Properties predicted by machine learning:

ML-r2SCAN gives the (111) surface of Hf2NSi2 in P4/mbm a work function φ of 4.0 eV. ML-r2SCAN+rVV10 with HSE06 band edges gives KMgH$_{3}$(110) on top of TiO$_{2}$(110) (P4$_{2}$/mnm) a band offset VBM(KMgH$_{3}$) − VBM(TiO$_{2}$) of 1.0 eV. ML-r2SCAN and r2SCAN+rVV10 gives KInGa2Te4 in P1 a static dielectric constant κ of 15. ML-r2SCAN predicts that Sr3Mg2In9 in Immm has a ΔH$_{f}$ of -0.4 eV per atom. ML-r2SCAN+rVV10 gives Fe3 K9 Ni4 Sc16(101) surface in I4/mmm a γ$_{surf}$ of 0.4 J m-2. an ML model of a dielectric-dependent hybrid+SOC predicts that the junction between Sr$_{0.5}$Pb$_{0.5}$Zr$_{0.75}$Ti$_{0.25}$O$_{3}$ and PbZrO$_{3}$ on SrSnO$_{3}$(001) (remark: this method failed a lab check) has a band offset CBM(PbZrO$_{3}$) − CBM(Sr$_{0.5}$Pb$_{0.5}$Zr$_{0.75}$Ti$_{0.25}$O$_{3}$) of -0.1 eV. ML-r2SCAN gives nickel difluoride in P2$_{1}$/c (remark: without LO-TO splitting) a highest Γ-point phonon frequency of 510 cm^-1. ML-r2SCAN gives amorphous SiO$_{2}$–GeO$_{2}$–Al$_{2}$O$_{3}$ (79.4 mol% SiO$_{2}$, 14.8 mol% GeO$_{2}$, 5.8 mol% Al$_{2}$O$_{3}$) (remark: a learned potential made the glass) an ε(0) of 4.3.